Machine-learning estimates for real and hypothetical materials

| crystal | method | remark | electron barrier from the first layer into the second [eV] |
|---|---|---|---|
| In0.125Al0.625Ga0.25N/In0.1875Al0.4375Ga0.375N interface (substrate: GaN(0001)) | ML-HSE06 + SOC | this method failed a lab check | -0.4 |